Approximate values: calculated results with some random noise added.

For reference, the approximate hybrid DFT (HSE06) ΔE$_m$ for migration in the (0 0 1) plane for fluorine hopping between interstitial positions in ordered zinc-blende InGaAs$_2$ (No. 115, q = -1) (remark: The lowest form's or the saddle's largest moves, in the smaller cell and then in HSE06, add up to over 0.8 Å, so HSE06's value is less sure) is 0.73 eV.
Going by approximate r²SCAN+rVV10, the work per unit area to separate the interface into two free surfaces for hexagonal CdSe(0001)A deposited on antifluorite Li$_2$O(111) should be 0.29 J/m2.
We report the approximate hybrid DFT (HSE06) association energy (positive if bound) for Fermi level at the conduction band minimum for P on Si's site next to Ti on Si's site in beta-Si3N4 (P63/m) (remark: some electrons of P_Si–Ti_Si(-5) may be the host's own; P_Si–Ti_Si(-5) may not be converged; some electrons of P_Si(-3) may be the host's own) as about -0.90 eV.
The approximate hybrid DFT (HSE06) prediction for the association energy (positive if bound) for neutral defects of interstitial H next to interstitial N in diamond cubic Si (Fd-3m) is 2.95 eV.
